Calculated results with some random noise added

compound	system	functional	remark	(2+/+) level's depth below the conduction band minimum [eV]
baddeleyite-type hafnia	(Sr_Hf + F_O) complex	approximate HSE06 hybrid DFT	the host may rearrange around F_O–Sr_Hf(+2); a lower state of F_O–Sr_Hf(+2) may be missing; the host may rearrange around F_O–Sr_Hf(+1)	5.23